monoclinic Pt3Ru16Ni8Sc6 (#12) | ML-r2SCAN | plasma frequency: 2.8 eV